At the ML-r2SCAN level, TaCa3N3Cl2 (No. 59) shows a bulk modulus −V(∂P/∂V) of 63 GPa.
At the ML-r2SCAN+rVV10 level, Si3Sb4N5O3 (No. 14) shows a bulk modulus −V(∂P/∂V) of 40 GPa.
At the ML-r2SCAN level, Pt5Rh2Ru2 (No. 69) shows a bulk modulus −V(∂P/∂V) of 280 GPa.
According to ML-r2SCAN, BaEr2Co3Pd3 (P6/mmm) has a bulk modulus −V(∂P/∂V) of 85 GPa.
According to ML-r2SCAN, Ca8Al9Ge16Pd3Rh4 (No. 6) has a bulk modulus −V(∂P/∂V) of 85 GPa.
According to ML-r2SCAN, MnHf6As2 (No. 1) has a bulk modulus −V(∂P/∂V) of 129 GPa.
At the ML-r2SCAN+rVV10 level, BrSi4 (No. 125) shows a bulk modulus −V(∂P/∂V) of 30 GPa.
At the ML-r2SCAN+rVV10 level, RbMgSb (P4/nmm) shows a bulk modulus −V(∂P/∂V) of 21 GPa.
At the ML-r2SCAN+U level, KTiN2O7 (P21/c) shows a bulk modulus −V(∂P/∂V) of 24 GPa.
At the ML-r2SCAN+rVV10 level, TiSrN2 (No. 129) shows a bulk modulus −V(∂P/∂V) of 124 GPa.
According to ML-r2SCAN, In4Ag4Ca3 (No. 187) has a bulk modulus −V(∂P/∂V) of 50 GPa.
According to ML-r2SCAN+rVV10, InSr2O3Br (No. 29) has a bulk modulus −V(∂P/∂V) of 62 GPa.
According to ML-r2SCAN, Zr6Si2B (No. 36) has a bulk modulus −V(∂P/∂V) of 127 GPa.
At the ML-r2SCAN level, Ta2CsOS2 (No. 123) shows a bulk modulus −V(∂P/∂V) of 76 GPa.
According to ML-r2SCAN, Ra2P2O7 (P43) has a bulk modulus −V(∂P/∂V) of 54 GPa.
At the ML-r2SCAN+rVV10 level, Na5Li(C2O4)3 (P1) shows a bulk modulus −V(∂P/∂V) of 33 GPa.
At the ML-r2SCAN level, Al5IrTi (No. 123) shows a bulk modulus −V(∂P/∂V) of 128 GPa.
At the ML-r2SCAN level, Ca6Mg23 (Pmma) shows a bulk modulus −V(∂P/∂V) of 31 GPa.
According to ML-r2SCAN, CdAg2Pd2O5 (C2/m) has a bulk modulus −V(∂P/∂V) of 117 GPa.
At the ML-r2SCAN level, RhCuPSe2 (No. 36) shows a bulk modulus −V(∂P/∂V) of 110 GPa.
At the ML-r2SCAN+rVV10 level, C11H10Cl2CuIN2Te2 (No. 2) shows a bulk modulus −V(∂P/∂V) of 11 GPa.
According to ML-r2SCAN, GaTa4P (No. 124) has a bulk modulus −V(∂P/∂V) of 219 GPa.
According to ML-r2SCAN, RuSnMg7Lu (No. 123) has a bulk modulus −V(∂P/∂V) of 55 GPa.
At the ML-r2SCAN level, WRh12MoSc2 (No. 107) shows a bulk modulus −V(∂P/∂V) of 251 GPa.
According to ML-r2SCAN, Zn2Ni2La (No. 42) has a bulk modulus −V(∂P/∂V) of 92 GPa.
At the ML-r2SCAN level, BaBHg (No. 187) shows a bulk modulus −V(∂P/∂V) of 39 GPa.
According to ML-r2SCAN, SbMgAu2Al (No. 119) has a bulk modulus −V(∂P/∂V) of 89 GPa.
At the ML-r2SCAN level, Sc4Ga3Al (P4/mmm) shows a bulk modulus −V(∂P/∂V) of 83 GPa.
At the ML-r2SCAN level, CoMnNbHf (No. 99) shows a bulk modulus −V(∂P/∂V) of 185 GPa.
According to ML-r2SCAN, RhGa3Zn3Sc4 (No. 25) has a bulk modulus −V(∂P/∂V) of 96 GPa.
At the ML-r2SCAN level, Pt2RhSc2 (No. 15) shows a bulk modulus −V(∂P/∂V) of 158 GPa.
At the ML-r2SCAN level, Pd3Zn4 (R-3m) shows a bulk modulus −V(∂P/∂V) of 135 GPa.